Estimated by a model fitted to DFT

{"formula": "monoclinic HfO2", "case": "Se_O-La_Hf complex", "xc": "ML-HSE06", "remark": "shallow levels aren't counted", "(3+/5+) thermodynamic transition level above the valence band edge [eV]": 0.93}
{"formula": "4H-SiC", "sg": "P63mc", "case": "P on Si's site next to interstitial Na", "xc": "ML-HSE06", "pairing energy (energy released on pairing) for neutral defects [eV]": 0.29}